{"formula": "Tl2ZnSiS4", "sg": "I-42m, no. 121", "xc": "ML-r2SCAN+rVV10", "density of states effective mass of holes [m_0]": 1.19}
{"formula": "MnAlCrS4", "sg": "Imma, no. 74", "xc": "ML-r²SCAN", "gravimetric heat capacity at constant volume (298 K) [J/(g K)]": 0.590}
{"formula": "Y3IrMo2", "sg": "P-3m1, no. 164", "xc": "ML-r²SCAN", "interband ε2 at 1.25 eV": 28.3}
{"formula": "AsN2F5", "sg": "Immm, no. 71", "xc": "ML-r2SCAN+SOC", "VB spin splitting [meV]": 0.00}